Approximate values from a learned model for real and hypothetical materials (not simulated directly):

Calculations on the KNbO3/YLuO3 heterojunction (substrate: BaSn0.5Ge0.5O3(001)) with an ML model of a dielectric-dependent hybrid+SOC (remark: this method failed a lab check) yield a VBO (KNbO3 relative to YLuO3) of -0.2 eV. With ML-HSE06 hybrid DFT, we obtain for Zn3Mg5CoO9 (space group P-1) a predicted band gap E_g of 3.8 eV. Calculations on amorphous Ge–Si–As–Te–Se (16 at.% Ge, 30 at.% Si, 12 at.% As, 31 at.% Te and 11 at.% Se) with an ML model of a learned potential yield a mass density of 4.3 g/cm³. Calculations on RbYbBi2Mo2O11 (space group P1) with ML-HSE06 hybrid DFT yield a predicted band gap E_g of 3.8 eV. Calculations on Ba(110) on top of PbF2(111) with ML-r2SCAN+rVV10 with HSE06 band edges yield an electron barrier height of 1.2 eV. With ML-r2SCAN+rVV10, we obtain for a Ni5Ge3(100) slab (space group I4/mcm) a surface energy γ of 1.5 J m⁻². Calculations on a Cs2IrI2Br4(110) slab (space group I4/mmm) with ML-r2SCAN+rVV10 yield a surface energy γ of 0.2 J m⁻². With ML-HSE06 hybrid DFT, we obtain for amorphous As–Sb–Te–Se (35 at.% As, 4 at.% Sb, 21 at.% Te and 40 at.% Se) (remark: a learned potential made the glass) a predicted electronic gap not counting tail states of 1.8 eV. Calculations on Sc2Ni3Be (space group P63/mmc) with ML-r2SCAN meta-GGA yield a predicted band gap E_g of 0.0 eV. Calculations on La5Cu3Ag2P10Rh5 (space group Ima2) with ML-r2SCAN meta-GGA yield a heat of formation of -1.0 eV atom⁻¹. Calculations on the Bi(0001)/MoTe2 monolayer contact with ML-r2SCAN+rVV10 yield an unrelaxed work of separation W_sep of 0.3 J m⁻². Calculations on ZnNi4Al5 (space group P4/mmm) with ML-r2SCAN meta-GGA yield a heat of formation of -0.5 eV atom⁻¹. With ML-r2SCAN+rVV10, we obtain for Y5Sb3 (space group P63/mcm) a modulus of rigidity of 43 GPa. With ML-r2SCAN+rVV10, we obtain for EuFeNiAs2 (space group P422) a bulk modulus K of 83 GPa. With ML-r2SCAN meta-GGA, we obtain for an Al3Ge3Mo5W5CN(100) slab (space group Pmmm) a surface energy γ of 2.2 J m⁻². Calculations on PdSb2 on top of ZnO(000-1) with ML-r2SCAN meta-GGA yield an interface energy of 1.3 J m⁻².